compound, functional, remark, n-SBH [eV]
L12 VRh3(111) deposited on apatite Ca5P3O12F(0001), ML-r2SCAN+rVV10 with HSE06 band edges, this method failed a lab check, 3.53